{"compound": "As(01-12)/monolayer SnSe contact", "method": "ML-r2SCAN+rVV10", "unrelaxed work of separation W_sep [J m⁻²]": 0.4}
{"compound": "Sc2NiS", "space_group": "R-3m", "method": "ML-r2SCAN, quasi-harmonic to first order", "r2SCAN-calculated average linear thermal expansivity at T = 300 K [ppm/°C]": 12}
{"compound": "Ba3Ga6Ge5Te18Se4", "space_group": "Pm", "method": "ML-r2SCANh", "high-frequency dielectric constant ε∞": 7.8}
{"compound": "P9Pt2Rh4", "space_group": "R-3m", "method": "ML-DFT-r2SCAN", "estimated energy gap [eV]": 0.0}
{"compound": "a-GaSrON (32 at.% Ga, 13.7 at.% Sr, 39 at.% O and 15.2 at.% N)", "method": "an ML model of a learned potential", "mass density (ρ) [g cm⁻³]": 4.4}
{"compound": "NaInF4", "space_group": "I41/a", "method": "ML-r2SCAN+rVV10", "shear modulus μ [GPa]": 23}
{"compound": "Zr", "space_group": "P6/mmm", "system": "dilute-limit W incorporation", "method": "ML-DFT-r2SCAN", "enthalpy of solution from the pure element [eV]": 1.3}
{"compound": "TiIr2O6", "space_group": "Pmn21", "system": "(110) surface", "method": "ML-DFT-r2SCAN", "work function [eV]": 6.2}